ML-r2SCAN gives Sb3Sc on amorphous SiO2 (remark: a learned potential made the glass) a unrelaxed work of separation of 0.46 J/m².
ML-r2SCAN gives crystalline TiC on top of a-ZrO2 (remark: a learned potential made the glass) a unrelaxed work of separation of 1.79 J/m².
ML-r2SCAN predicts that Ru3Bi on top of a-HfO2, interfacial oxygen 2 nm⁻² (remark: a learned potential made the glass) has a unrelaxed work of separation of 1.25 J/m².
ML-r2SCAN gives crystalline MoTiC2 on top of a-ZrO2 (remark: a learned potential made the glass) a unrelaxed work of separation of 1.48 J/m².
ML-r2SCAN gives FeTi on top of a-HfO2 (remark: a learned potential made the glass) a unrelaxed work of separation of 3.56 J/m².
ML-r2SCAN gives crystalline Y3NbC4 on top of a-ZrO2 (remark: a learned potential made the glass) a unrelaxed work of separation of 3.80 J/m².
ML-r2SCAN gives Cu3Mn on top of a-HfO2 (remark: a learned potential made the glass) a unrelaxed work of separation of 1.27 J/m².
ML-r2SCAN predicts that CrHf on top of a-SiO2 (remark: a learned potential made the glass) has a unrelaxed work of separation of 2.72 J/m².
ML-r2SCAN gives crystalline Nb3MnN4 on top of a-HfO2 (remark: a learned potential made the glass) a unrelaxed work of separation of 2.09 J/m².
ML-r2SCAN predicts that largely disordered Al3Lu on top of a-HfSiO4, interfacial oxygen 2 nm⁻² (remark: a learned potential made the glass) has a unrelaxed work of separation of 2.14 J/m².
ML-r2SCAN gives Ti3Nb on top of a-Al2O3, interfacial oxygen 4.5 nm⁻² (remark: a learned potential made the glass) a unrelaxed work of separation of 2.85 J/m².
ML-r2SCAN predicts that TiRh on top of a-HfO2 (remark: a learned potential made the glass) has a unrelaxed work of separation of 3.09 J/m².